Compound  Symmetry  Functional  ion-clamped dielectric constant from the HSE06 hybrid functional
RbV2SbCl4O6  No. 36  ML-HSE06, on the structure from r2SCAN+U  3.1